In place of calculations or measurements, all entries below give a machine-learned model's estimate of what the named method would yield. Some random noise has been added.

The ML-estimated DFT-r2SCAN number for the relaxed adhesion energy (work per area to split the interface, minimized over which surface keeps the impurity) of Ag(001) on Al-ended Ti₂AlC(0001) (211 MAX type) with 7.2e14 P atoms per square centimetre between them (remark: not checked against measurements) is 1.07 J/m^2.
The pair binding energy (neutral pair from neutral constituents, > 0 is attractive) that ML-estimated DFT-HSE06 assigns to As replacing Ti adjacent to Br replacing O (AsTi–BrO) in rutile TiO2 (P42/mnm, tetragonal) is about 0.1 eV.
When an interface between amorphous Ga₂O₃ and Si(001) containing a single Na interstitial (remark: an idealized interface; a learned potential made the glass) is treated with ML-estimated DFT-r2SCAN, the interface segregation energy is -3.84 eV.
The film-substrate work of separation (including relaxation, with the impurity remaining on the surface where it is more stable) obtained with ML-estimated DFT-r2SCAN for a layer of Ga(010) on a substrate of TaB(111) (CrB type) with Al at a coverage of 0.69 ML sandwiched between them (remark: not checked against measurements) is about 2.1 J/m^2.
The ML-estimated DFT-HSE06 number for the sequential binding energy (energy with which the preformed neutral cluster holds one further neutral interstitial) of the Be2V cluster in diamond-cubic germanium (No. 227) after capturing one Mn atom in an interstitial position is about 2.25 eV.
If ML-estimated DFT-r2SCAN is used for the IrGe/Si(111) heterointerface hosting Te at a site normally held by Si (remark: an idealized interface), the resulting best-site segregation energy (interface minus semiconductor interior) is -1.1 eV.
The table lists the ML-estimated r2SCAN+rVV10 impurity-modified work of separation for a film of Ru(0001) on Nb₂O₅(111) (B-type pentoxide type) with O at a coverage of 0.88 ML at the interface (remark: this method failed a lab check: a work of adhesion's change between two substrates) as about 0.6 J/m^2.
ML-estimated DFT-r2SCAN film-substrate work of separation (including relaxation, with the impurity remaining on the surface where it is more stable) for Ga(010) on TaB(111) (CrB type) with Cl at a dose of 6.1e14 cm^-2 trapped beneath the film (remark: not checked against measurements): 1.0 J/m^2.
ML-estimated DFT-HSE06 predicts the binding energy (positive if they attract) (between neutral defects) for the Pd$_{\mathrm{i}}$-Sn$_{\mathrm{Ga}}$ associate in beta-Ga$_{2}$O$_{3}$ (C2/m, no. 12) to be 0.6 eV.
